1. tetragonal TiFeRuPd in I$\bar{4}$m2: ML-DFT (r2SCAN) Im ε$_{inter}$ at ħω = 0.5 eV 41.3
2. monoclinic Y$_{2}$Mg$_{3}$Ir$_{2}$ in C2/m: ML-DFT (r2SCAN) Im ε$_{inter}$ at ħω = 1.25 eV 28.7